{"compound": "ThZnPN", "space_group": "R-3m", "method": "ML-r2SCAN meta-GGA", "remark": "without LO-TO splitting", "highest optical phonon frequency at Γ [1/cm]": 509}
{"compound": "HfZr3Fe8", "space_group": "R3m", "method": "ML-r2SCAN meta-GGA", "free-carrier plasma frequency [eV]": 3.4}
{"compound": "crystalline AlN on amorphous HfO2 with 7 O/nm² between them", "method": "ML-r2SCAN meta-GGA", "remark": "a learned potential made the glass", "ideal work of separation with unrelaxed surfaces [J/m2]": 4.2}
{"compound": "LaCrCoSi2", "space_group": "P4/nmm", "method": "ML-r2SCAN meta-GGA", "K0 [GPa]": 104}
{"compound": "rubidium hexabromoplatinate", "space_group": "Fm-3m", "method": "ML-rev-vdW-DF2", "formation energy from the elements [eV atom⁻¹]": -1.1}
{"compound": "Au with Tc in solid solution (650 K)", "method": "ML-r2SCAN meta-GGA", "free energy of grain boundary segregation [eV]": -0.1}
{"compound": "TiAlN2(001) [rock salt (100)]/rhombohedral LaAlO3(11-20)", "method": "ML-r2SCAN+rVV10 with HSE06 band edges", "remark": "this method failed a lab check", "φBn [eV]": 0.6}
{"compound": "Cu3VS4", "space_group": "P-43m", "system": "Cu and V on each other's sites, charge: 0", "method": "ML-r2SCAN meta-GGA", "close anti-site pair energy [eV]": 3.0}